Estimated by a model fitted to DFT

- monoclinic ZrO2, first-neighbour pair formed by one Al atom in place of a host Zr atom and O at an interstitial site: ML-estimated HSE06 complex binding energy, Al_Zr(-1) + O_i(0) → Al_Zr–O_i(-1) 0.55 eV
- ferroelectric orthorhombic HfO2, single W atom replacing Hf adjacent to the Zr-on-Hf substitution: estimated HSE06 binding energy, neutral complex from neutral partners 0 eV
- wurtzite GaN in P63mc, nearest-neighbor pair of interstitial Na and an As atom occupying a N site: ML-estimated HSE06 stabilization energy of the pair in As_N(0) + Na_i(+1) → As_N–Na_i(+1) 0.26 eV
- 4H-SiC, first-neighbour pair formed by S at a site normally held by C and Mg occupying one Si site: estimated HSE06 binding energy (positive if they attract) (Mg_Si(-2) + S_C(+2) → Mg_Si–S_C(0)) 2.67 eV
- zinc-blende BN, nearest-neighbour configuration of the Cu interstitial and the B monovacancy: surrogate HSE06 binding energy (Fermi level at mid-gap) 5.58 eV
- alpha-quartz SiO2 in P3221, Na_Si-Nb_Si complex: ML-predicted HSE06 defect-pair binding energy for Na_Si(+1) + Nb_Si(+1) → Na_Si–Nb_Si(+2) 0.51 eV
- rhombohedral LaAlO3 in R-3c, nearest-neighbour configuration of an interstitial Co atom and F at an interstitial site: surrogate HSE06 (remark: shallow levels aren't counted) E(-1/-2) − E_VBM 5.19 eV
- wurtzite AlN, first-neighbour pair formed by a single Hf atom replacing Al and the As-on-N substitution: ML-HSE06 binding energy (positive if they attract) (As_N(+2) + Hf_Al(+1) → As_N–Hf_Al(+3)) -0.79 eV